Machine-learning estimates, not calculations

{"formula": "CaAg(010)/YPtSb(110)", "xc": "estimated r²SCAN+rVV10", "remark": "this method failed a lab check: work of separation", "separation work [J/m²]": 1.61}